Formula & Method & Remark & n-SBH [eV] \\
\hline
Hf3Ge(100) on a Lu2MoO6(100) (P2/c) substrate & ML-r²SCAN+rVV10 with HSE06 band edges & this method failed a lab check & 0.2 \\
PdHg(110) on a Fe3Al2Si3(001) substrate & ML-r²SCAN+rVV10 with HSE06 band edges & this method failed a lab check & 0.9 \\
Pt(111) on a Bi2MgO6(110) substrate & ML-r²SCAN+rVV10 with HSE06 band edges & this method failed a lab check & -0.7 \\
Pt2Ge3(100) on a LaScO3(111) substrate & ML-r²SCAN+rVV10 with HSE06 band edges & this method failed a lab check & 2.7 \\